Estimated by a model fitted to DFT

estimated r2SCAN+rVV10 predicts that orthorhombic MgTe2O5 (010) with a hexagonal ScB2 (0001) overlayer (remark: this method failed a lab check: work of separation) has an ideal work of separation (W_sep) of 5 J/m^2.

estimated r2SCAN+rVV10 predicts that Cmcm NiB(010) on P-3m1 HfTe2(0001) has an ideal work of separation (W_sep) of 0.7 J/m^2.

estimated r2SCAN+rVV10 gives rock-salt LiI (100) with an orthorhombic InS (100) overlayer an ideal work of separation (W_sep) of 0.2 J/m^2.

estimated r2SCAN+rVV10 predicts that orthorhombic TiSi (210) with a fcc Al (111) overlayer has an ideal work of separation (W_sep) of 2.1 J/m^2.

estimated r2SCAN+rVV10 predicts that orthorhombic NaAlF4 (010) with a cubic Nb3Sn (110) overlayer (remark: this method failed a lab check: work of separation) has an ideal work of separation (W_sep) of 0.5 J/m^2.

estimated r2SCAN+rVV10 gives the Pt3Sn (111)–NbB (010) interface (remark: this method has passed no lab check, and failed one on pairs that react) a separation work of 4.2 J/m^2.

estimated r2SCAN+rVV10 predicts that cubic SrF2 (110) with a tetragonal CuAu (110) overlayer (remark: this method failed a lab check: work of separation) has an ideal work of separation (W_sep) of 0.5 J/m^2.

estimated r2SCAN+rVV10 gives trigonal Ni2In3 (0001) with an orthorhombic Nb2B3 (111) overlayer an ideal work of separation (W_sep) of 2.3 J/m^2.